These calculated values have been blurred a little, so none is exact.

If approximate r²SCAN+rVV10 with HSE06 band edges is used for a bilayer with SnSe2 on top of WTe2 (remark: unreliable, as it has next to no gap), the resulting conduction band offset ΔE_c (positive if lower in WTe2) is -1.06 eV.
For a system consisting of a cubic HfO2(111)/NbBO4(100) junction, the approximate r²SCAN+rVV10 with HSE06 band edges valence band offset ΔE_v (positive if lower in NbBO4) is 0.18 eV.
For reference, the approximate DFT-HSE06 energy barrier for three-dimensional migration for copper interstitial migration in germanium (Ge) (Fd-3m, No. 227, diamond-cubic, q=+1) (remark: The lowest form's or the saddle's largest moves, in the smaller cell and then in HSE06, add up to over 0.8 Å, so HSE06's value is less sure) is 0.37 eV.
For a system consisting of the Al0.5Ga0.5As/GaAs(001) heterostructure with an interfacial As atom replaced by Sb (0.78×10¹⁴ per cm²), the approximate DFT-r2SCAN change in band lineup (Al0.5Ga0.5As minus GaAs) is 0.00 eV.
For C2/c Y2SiO5(11-1) on P63/m LaBr3(10-10), the approximate r²SCAN+rVV10 work of separation is about 0.7 J/m².
